Learned estimates of DFT results for possibly hypothetical materials (not calculations)

With ML-r2SCAN+U+rVV10 and HSE06, we obtain for ordered Rb₃MoWBr₄.₅Cl₄.₅ (P1̄, no. 2) a high-frequency dielectric constant ε_∞ of 3.28. With ML-HSE06 + SOC, we obtain for the Si₀.₈₇₅Ge₀.₁₂₅/Si₀.₈₁₂₅Ge₀.₁₈₇₅ interface, strained to Si₀.₆₂₅Ge₀.₃₇₅ (001) (remark: this method failed a lab check) a CBO (Si₀.₈₁₂₅Ge₀.₁₈₇₅ relative to Si₀.₈₇₅Ge₀.₁₂₅) of 0.06 eV. With ML-r2SCAN, we obtain for ZnSr₂TeO₆ (P2₁/c, no. 14) a low-frequency dielectric constant of 16.2. With ML-r2SCAN+rVV10, we obtain for a (100) slab of B₄O₃N₂ (Fmm2, no. 42) (from the bulk band edges) a valence band maximum below the vacuum level of 7.10 eV. Calculations on a (001) slab of Cu₂SrP₂ (I4/mmm, no. 139) with ML-r2SCAN yield a surface energy σ of 0.78 J/m². Calculations on the a-SiO₂/a-HfO₂ interface with Ca–Li oxide interlayer (cation ratio 75:25) with ML-r2SCAN (remark: a learned potential made the glass; this method failed a lab check; the HfO2 is largely crystalline) yield a threshold voltage shift ΔV_th of -0.874 V. With ML-r2SCAN, we obtain for PdZn on β-Ga2O3(100) an energy per unit interface area of 1.47 J/m². Calculations on B₄H₁₄PbN₈O₆ (P1̄, no. 2) with ML-r2SCAN+rVV10 (remark: without LO-TO splitting) yield an ω_max(Γ) of 3741 1/cm. Calculations on glassy CoTiB (atomic ratio Co:Ti:B = 75:12:13) with ML-r2SCAN (remark: a learned potential made the glass) yield a mass density ρ_m of 7.95 g/cm^3. Calculations on BaSi6 on BAs(001) with ML-r2SCAN with HSE06 band edges (remark: this method failed a lab check) yield an n-type Schottky barrier of 1.33 eV. With ML-r2SCAN, we obtain for Si₃₉Te₄₁ (P4̄, no. 81) a bulk modulus of 22.4 GPa. With ML-r2SCAN, we obtain for RhZrHf (P4/nmm, no. 129) a predicted band gap of 0.00 eV. With ML-r2SCANh, we obtain for Ca6ZrO8 (Fm-3m) a low-frequency dielectric constant of 12.5. Calculations on Sc₂GeSe₅ (C2/m, no. 12) with ML-r2SCAN+rVV10 yield a conduction-band effective mass of 0.62 m_0. Calculations on YAlMo₄ (P4/mcc, no. 124) with ML-r2SCAN yield an enthalpy of formation of -0.03 eV/atom. Calculations on migration of the O interstitial in Mn₂Ga₂O₇ (Fd3̄m, no. 227) (path: the easiest) with ML-r2SCAN+U on a learned potential's paths yield a diffusion energy barrier of 0.98 eV. With ML-PBE0, we obtain for BeBr2 (Pa-3) a low-frequency dielectric constant of 4.55. With ML-r2SCAN+rVV10, we obtain for a (001) slab of SnTa₁₅Ca₁₀O₃₂ (P4/mmm, no. 123) a surface energy σ of 1.19 J/m². With ML-r2SCAN, we obtain for Sc₂MgSrO₅ (P1, no. 1) a predicted band gap of 3.83 eV. With ML-r2SCAN, we obtain for Au₃Mn₄ (Amm2, no. 38) a predicted band gap of 0.00 eV. Calculations on Er3Gd5O12 (Ia-3d) with ML-HSE06+D3 yield a high-frequency dielectric constant ε_∞ of 3.67. With ML-r2SCAN+rVV10 with HSE06 band edges, we obtain for the BaO(100) [Fm3̄m]/AlN(112̄0) [P6₃mc] interface a VBO (BaO relative to AlN) of -1.06 eV. Calculations on the LaAlO₃/AgSbO₃ interface, strained to Ca₀.₅Pb₀.₅Sn₀.₅Ti₀.₅O₃ (001) with an ML model of a dielectric-dependent hybrid + SOC (remark: this method failed a lab check) yield a VBO (LaAlO₃ relative to AgSbO₃) of -0.57 eV. With ML-r2SCAN, we obtain for LiRbSeO₄ (P6₃, no. 173) (remark: without LO-TO splitting) an ω_max(Γ) of 935 1/cm.